Surrogate-model predictions

surrogate r2SCAN+rVV10 predicts that AgCd$_{2}$GaS$_{4}$(100) with a BAs(110) overlayer has a work of separation W$_{sep}$ of 0.7 J/m2. surrogate r2SCAN+rVV10 predicts that LiBr(100) with a HfSe$_{3}$(101) overlayer has a work of separation W$_{sep}$ of 0.29 J/m2. surrogate r2SCAN+rVV10 gives HfTe$_{3}$(001) with a ScGe(010) overlayer a work of separation W$_{sep}$ of 1.31 J/m2. surrogate r2SCAN+rVV10 predicts that tetragonal PbTiO$_{3}$(100) with a BaPd(010) overlayer (remark: this method failed a lab check: work of separation) has a work of separation W$_{sep}$ of 1.05 J/m2. surrogate r2SCAN+rVV10 predicts that P63/mmc Hf3Al3C5(0001) on I4/mcm CuAl2(110) has a work of separation W$_{sep}$ of 2.62 J/m2. surrogate r2SCAN+rVV10 gives cubic ZnS(111)A with a SnSe$_{2}$(0001) overlayer a work of separation W$_{sep}$ of 0.28 J/m2. surrogate r2SCAN+rVV10 predicts that CaGe$_{2}$O$_{5}$(10-1) with a ZrS$_{3}$(001) overlayer has a work of separation W$_{sep}$ of 0.34 J/m2. surrogate r2SCAN+rVV10 gives ThO$_{2}$(111) with a WSe$_{2}$(0001) overlayer a work of separation W$_{sep}$ of 0.41 J/m2. surrogate r2SCAN+rVV10 predicts that TaMoN(001) with a MoB$_{2}$(10-14) overlayer has a work of separation W$_{sep}$ of 2.5 J/m2. surrogate r2SCAN+rVV10 gives Ag$_{2}$BaS$_{2}$(0001) with a Sb$_{2}$Te$_{3}$(0001) overlayer a work of separation W$_{sep}$ of 0.54 J/m2. surrogate r2SCAN+rVV10 predicts that HoTe(100) with a Ni$_{3}$Si(100) overlayer has a work of separation W$_{sep}$ of 2.54 J/m2. surrogate r2SCAN+rVV10 predicts that RuTe$_{2}$(100) with a LaOF(001) overlayer has a work of separation W$_{sep}$ of 0.7 J/m2. surrogate r2SCAN+rVV10 gives Ta$_{2}$C(01-11) with a Be(10-10) overlayer a work of separation W$_{sep}$ of 3.83 J/m2. surrogate r2SCAN+rVV10 predicts that Ni$_{3}$Ge(110) with a SrTl(111) overlayer has a work of separation W$_{sep}$ of 2.48 J/m2. surrogate r2SCAN+rVV10 gives AlB2-type YSi$_{2}$(11-20) with a LaCd(110) overlayer a work of separation W$_{sep}$ of 1.84 J/m2. surrogate r2SCAN+rVV10 predicts that Fm-3m Li2S(110) on Pnma LaCrO3(100) has a work of separation W$_{sep}$ of 1.68 J/m2. surrogate r2SCAN+rVV10 gives Im-3m V(111) on Pnma IrSi(010) a work of separation W$_{sep}$ of 4.74 J/m2. surrogate r2SCAN+rVV10 gives Ti$_{5}$Si$_{4}$(100) with a NiAl(111) overlayer a work of separation W$_{sep}$ of 4.01 J/m2. surrogate r2SCAN+rVV10 predicts that Cu$_{2}$ZnSiS$_{4}$(110) with a Mg$_{2}$GeO$_{4}$(111) overlayer has a work of separation W$_{sep}$ of 1.37 J/m2. surrogate r2SCAN+rVV10 gives Pnma LaYO3(100) on P21/c XeF4(10-2) a work of separation W$_{sep}$ of 2.04 J/m2. surrogate r2SCAN+rVV10 gives Zr$_{2}$Ni(211) with a CuSe$_{2}$(010) overlayer a work of separation W$_{sep}$ of 4.18 J/m2. surrogate r2SCAN+rVV10 predicts that Dy(10-10) with a Ti$_{6}$Ge$_{5}$(010) overlayer has a work of separation W$_{sep}$ of 2.64 J/m2. surrogate r2SCAN+rVV10 gives Ac$_{2}$O$_{3}$(0001) with a Ru(0001) overlayer (remark: this method failed a lab check: work of separation) a work of separation W$_{sep}$ of 1.67 J/m2. surrogate r2SCAN+rVV10 predicts that CsICl$_{2}$(01-12) with a monoclinic MoO$_{2}$(100) overlayer (remark: this method failed a lab check: work of separation) has a work of separation W$_{sep}$ of 0.7 J/m2.